1. SrScVO4 (C2/m): ML-r2SCAN+U shifted to the HSE06 gap optical anisotropy Δn (589 nm) 0.133
2. K2MgCrF6 (I4/mmm): ML-r2SCAN+U shifted to the HSE06 gap optical anisotropy Δn (589 nm) 0.0102
3. Mg2PtBr6 (P-1): ML-r2SCAN+rVV10 shifted to the HSE06 gap optical anisotropy Δn (589 nm) 0.190
4. YAlTe3 (C2/m): ML-r2SCAN+rVV10 shifted to the HSE06 gap optical anisotropy Δn (589 nm) 0.32
5. BeIn2TeS3 (P1): ML-r2SCAN+rVV10 shifted to the HSE06 gap optical anisotropy Δn (589 nm) 0.176
6. Ba3MgSnGeO8 (C2): ML-r2SCAN shifted to the HSE06 gap optical anisotropy Δn (589 nm) 0.027
7. TiTeO4 (P21/c): ML-r2SCAN+U+rVV10 shifted to the HSE06 gap optical anisotropy Δn (589 nm) 0.178
8. FrSn3(PO4)3 (Imma): ML-r2SCAN+U shifted to the HSE06 gap optical anisotropy Δn (589 nm) 0.047